Output of a DFT surrogate for possibly hypothetical materials:

TiSi2 (111) (Fddd) grown on CaS (100) / ML-r2SCAN+rVV10 (remark: this method failed a lab check) / ideal work of separation (W_sep) 0.50 J/m²
NaSi3Te4 (space group Cmmm), (010)-oriented surface / ML-r2SCAN+rVV10 / work function φ 4.30 eV
SrSF (space group C2/m) / ML-DFT-r2SCAN / effective mass of electrons 1.71 mₑ
Si2H2Se3 (space group Pnma) / ML-HSE06+D3 / ΔH_f -0.30 eV atom⁻¹
AlGaAs2 (110) contacted by Pd5B2 / ML-DFT-r2SCAN / specific interface energy γ_i 0.48 J/m²
a-Al0.7Hf0.18Nb0.12O1.71 / ML-r2SCAN+rVV10 (remark: a learned potential made the glass) / mass per unit volume 4.87 g cm⁻³
Cu3Si3AgW (space group Immm) / ML-DFT-PBEsol / bulk modulus B_0 157 GPa
Co7Mn (space group Fmmm), Co/Mn site exchange, charge: 0 / ML-DFT-r2SCAN / site-exchange energy for two neighboring atoms -0.11 eV
VTaMgBa3O9 (space group P3m1) / ML-DFT-r2SCAN / ion-clamped dielectric constant 4.48
BeCd4S5 (space group I-4), cadmium interstitial (Cd_i), in the growth that favours it most / ML-r2SCAN with HSE06 band edges (remark: further charges may be stable) / formation energy with the Fermi level at midgap 1.42 eV
amorphous Ge14Te46Si40 / ML-r2SCAN+D3 (remark: a learned potential made the glass) / E_form 0.03 eV atom⁻¹
TcTi6ScLi2Cs14O24 (space group P-1) / ML-DFT-r2SCAN / ΔH_f -2.50 eV atom⁻¹